stack of two CoSb2O3Br2 monolayers / ML-r2SCAN+rVV10 (remark: this method failed a lab check) / separation energy per unit area: 0.251 J/m^2
amorphous In37Ge7Te49S7 / ML-r2SCAN+rVV10 (remark: a learned potential made the glass) / E_form: -0.28 eV/atom